{"formula": "BaPaV2S8", "sg": "Pm, monoclinic", "case": "T = 300 K", "xc": "ML-r2SCAN+rVV10", "phonon thermal conductivity of the isotopically pure crystal [W/mK]": 1.10}
{"formula": "Y3AgSnS7", "sg": "P63, hexagonal", "xc": "ML-r2SCAN+rVV10", "κ_L (avg., isotopically pure, 300 K, r2SCAN-BTE) [W/mK]": 1.17}
{"formula": "MgZrRhIn", "sg": "F-43m, cubic", "case": "temperature: 300", "xc": "ML-DFT (r2SCAN)", "κ_L (avg., isotopically pure, 300 K, r2SCAN-BTE) [W/mK]": 6.6}
{"formula": "silicon ditelluride", "sg": "P23, cubic", "xc": "ML-r2SCAN+rVV10", "κ_L (avg., isotopically pure, 300 K, r2SCAN-BTE) [W/mK]": 0.52}
{"formula": "Ba2ZnO3", "sg": "Immm, orthorhombic", "case": "temperature: 300", "xc": "ML-DFT (r2SCAN)", "κ_L (avg., isotopically pure, 300 K, r2SCAN-BTE) [W/mK]": 3.09}
{"formula": "SrVS3", "sg": "Pm, monoclinic", "case": "T = 300 K", "xc": "ML-r2SCAN+rVV10", "phonon thermal conductivity of the isotopically pure crystal [W/mK]": 1.37}
{"formula": "ZnCrF5", "sg": "C2221, orthorhombic", "case": "T = 300 K", "xc": "ML-DFT (r2SCAN)", "phonon thermal conductivity of the isotopically pure crystal [W/mK]": 3.6}
{"formula": "SrP2", "sg": "R-3, rhombohedral", "xc": "ML-DFT (r2SCAN)", "κ_L (avg., isotopically pure, 300 K, r2SCAN-BTE) [W/mK]": 1.49}
{"formula": "Sr2Ac2Te3O14", "sg": "P21, monoclinic", "xc": "ML-DFT (r2SCAN)", "κ_L (avg., isotopically pure, 300 K, r2SCAN-BTE) [W/mK]": 1.57}
{"formula": "Ag8Bi7ScF32", "sg": "I4/mmm, tetragonal", "case": "T = 300 K", "xc": "ML-DFT (r2SCAN)", "phonon thermal conductivity of the isotopically pure crystal [W/mK]": 0.90}
{"formula": "Sr2Ni2TeS3", "sg": "C2, monoclinic", "case": "T = 300 K", "xc": "ML-DFT (r2SCAN)", "phonon thermal conductivity of the isotopically pure crystal [W/mK]": 0.98}
{"formula": "Hg2SiTe4", "sg": "I-4", "case": "temperature: 300", "xc": "ML-DFT (r2SCAN)", "κ_L (avg., isotopically pure, 300 K, r2SCAN-BTE) [W/mK]": 1.04}
{"formula": "Ca3SbP", "sg": "Pmmn, orthorhombic", "case": "temperature: 300", "xc": "ML-r2SCAN+rVV10", "κ_L (avg., isotopically pure, 300 K, r2SCAN-BTE) [W/mK]": 1.48}
{"formula": "Cu2CdSiS4", "sg": "Pmn21, orthorhombic", "case": "temperature: 300", "xc": "ML-DFT (r2SCAN)", "κ_L (avg., isotopically pure, 300 K, r2SCAN-BTE) [W/mK]": 3.9}
{"formula": "BiNiO2F", "sg": "Cm, monoclinic", "case": "T = 300 K", "xc": "ML-r2SCAN+rVV10", "phonon thermal conductivity of the isotopically pure crystal [W/mK]": 4.3}
{"formula": "Sr3InCoB3SbO13", "sg": "P-1", "case": "at 300 K", "xc": "ML-r2SCAN+U", "phonon thermal conductivity of the isotopically pure crystal [W/mK]": 3.5}
{"formula": "BaIn4Se7", "sg": "Pc, monoclinic", "case": "temperature: 300", "xc": "ML-DFT (r2SCAN)", "κ_L (avg., isotopically pure, 300 K, r2SCAN-BTE) [W/mK]": 0.315}
{"formula": "BaZrN2", "sg": "P3m1, trigonal", "case": "temperature: 300", "xc": "ML-DFT (r2SCAN)", "κ_L (avg., isotopically pure, 300 K, r2SCAN-BTE) [W/mK]": 4.7}
{"formula": "MgBeTe2", "sg": "Pmn21", "case": "at 300 K", "xc": "ML-r2SCAN+rVV10", "phonon thermal conductivity of the isotopically pure crystal [W/mK]": 16.1}
{"formula": "NiAuF6", "sg": "P21/c, monoclinic", "case": "T = 300 K", "xc": "ML-DFT (r2SCAN)", "phonon thermal conductivity of the isotopically pure crystal [W/mK]": 5.6}
{"formula": "PbHfSe3", "sg": "Pnma, orthorhombic", "case": "temperature: 300", "xc": "ML-r2SCAN+rVV10", "κ_L (avg., isotopically pure, 300 K, r2SCAN-BTE) [W/mK]": 1.10}
{"formula": "TlAgZn2As2O6", "sg": "I222, orthorhombic", "case": "temperature: 300", "xc": "ML-DFT (r2SCAN)", "κ_L (avg., isotopically pure, 300 K, r2SCAN-BTE) [W/mK]": 0.66}
{"formula": "BaSrSc4O8", "sg": "Pmmm", "xc": "ML-DFT (r2SCAN)", "κ_L (avg., isotopically pure, 300 K, r2SCAN-BTE) [W/mK]": 5.9}
{"formula": "K2Th2O5", "sg": "Pnna, orthorhombic", "case": "T = 300 K", "xc": "ML-DFT (r2SCAN)", "phonon thermal conductivity of the isotopically pure crystal [W/mK]": 2.22}
{"formula": "gadolinium oxide fluoride", "sg": "P21/c, monoclinic", "xc": "ML-DFT (r2SCAN)", "κ_L (avg., isotopically pure, 300 K, r2SCAN-BTE) [W/mK]": 5.9}
{"formula": "Ba2InAlO5", "sg": "Imma, orthorhombic", "xc": "ML-DFT (r2SCAN)", "κ_L (avg., isotopically pure, 300 K, r2SCAN-BTE) [W/mK]": 2.12}
{"formula": "EuC2O2N2", "sg": "R3c, rhombohedral", "case": "T = 300 K", "xc": "ML-r2SCAN+U", "phonon thermal conductivity of the isotopically pure crystal [W/mK]": 1.54}
{"formula": "calcium metaantimonate", "sg": "C2/c, monoclinic", "case": "T = 300 K", "xc": "ML-DFT (r2SCAN)", "phonon thermal conductivity of the isotopically pure crystal [W/mK]": 6.6}
{"formula": "LiTi2V2CuO9", "sg": "P1, triclinic", "case": "T = 300 K", "xc": "ML-r2SCAN+U", "phonon thermal conductivity of the isotopically pure crystal [W/mK]": 3.15}
{"formula": "Rb2Al4SnTe8", "sg": "C2, monoclinic", "case": "temperature: 300", "xc": "ML-DFT (r2SCAN)", "κ_L (avg., isotopically pure, 300 K, r2SCAN-BTE) [W/mK]": 0.38}
{"formula": "KNaZnIn2O5", "sg": "P3m1, trigonal", "case": "temperature: 300", "xc": "ML-DFT (r2SCAN)", "κ_L (avg., isotopically pure, 300 K, r2SCAN-BTE) [W/mK]": 7.0}
{"formula": "lanthanum orthovanadate", "sg": "I41/amd, tetragonal", "xc": "ML-DFT (r2SCAN)", "κ_L (avg., isotopically pure, 300 K, r2SCAN-BTE) [W/mK]": 7.6}